Predictions of a model fitted to DFT for possibly hypothetical materials:

Q: What does ML-PBEsol give for K2Na3B3 (P-4m2)?
A: The bulk resistivity at room temperature is 12 μΩ·cm.

Q: What does ML-r2SCAN+rVV10 give for bilayer RuGeBr2 (remark: this method failed a lab check)?
A: The work of adhesion (Wad) is 0.26 J/m^2.

Task: estimate the ML-r2SCAN result for the (101) surface plane of tetragonal MgAl2SiN4 (I-42m).
Answer: surface energy γ 3.0 J/m^2

Task: estimate the ML-r2SCAN result for a-SiO2/a-HfO2 (oxide layer: 50% Li + 50% Ta) (remark: a learned potential made the glass; this method failed a lab check; the HfO2 is largely crystalline).
Answer: shift in threshold voltage -0.63 V